Machine-learning estimates, not calculations

Calculations on trigonal Ag₂F(101̄0) on orthorhombic LaRh(010) with ML-estimated r2SCAN+rVV10 yield a work of separation of 2.52 J m-2.
With ML-estimated r2SCAN+rVV10, we obtain for orthorhombic TiGe₂(001) on orthorhombic GeS(100) (remark: this method failed a lab check: work of separation) a work of separation of 0.76 J m-2.
With ML-estimated r2SCAN+rVV10, we obtain for trigonal La₂O₃(0001) on monoclinic MgGeO₃(111̄) a work of separation of 1.36 J m-2.
With ML-estimated r2SCAN+rVV10, we obtain for trigonal Nd₂O₂Se(0001) on cubic BeS(111)B a work of separation of 1.32 J m-2.